Estimates, from a fitted model

Columns: ML-estimated a-axis length [Å]; ML-estimated Debye temperature [K]; ML-estimated shear modulus [GPa]; ML-estimated thermal conductivity [W/(m K)]
CsKF3 (I4/mcm) 6.76 186 8.6 1.06
manganese disilicide (P6_3/mmc) 4.374 713 115 12.2
Ta0.81CoAs0.85Sb0.15 (F-43m) 6.74 347 82 3.44
RhAl4Gd2Te2 (I4/mmm) 5.071 255 39.5 7.5
Cs8SnO6 (R-3) 10.26 143 9.4 0.59
ZrPd11Ce (I4/mmm) 6.31 266 52 21.7
Gd1.7Ba0.3VO4 (I4/mmm) 5.464 412 74 2.41
NiHfEu4 (F-43m) 11.03 136 13.1 1.01
La3CuInS7 (P63) 10.48 270 28.4 0.99
Sr0.96Co0.04O (P6_3mc) 6.61 399 51 3.37
Sn0.2Ge0.8 (Fd-3m) 5.760 310 41.2 8.6
Ag3NbSe4 (P-43m) 6.49 158 11.2 1.08
CdMn3H6O10 (R-3) 7.67 441 37.3 1.80
HoB2Os2 (I4/mmm) 4.805 328 82 20.2
Zr0.9Y0.1O1.91 (Fm-3m) 5.478 553 87 2.89
InMgTbO4 (R-3m) 3.713 449 62 5.9